## Ca2NbV2CoO11 (space group P-1)
ML-r2SCAN results
electron effective mass m*: 8.2 mₑ

## CsMg₄As₃ (space group Pnna)
ML-r2SCAN results
electron effective mass m*: 0.36 mₑ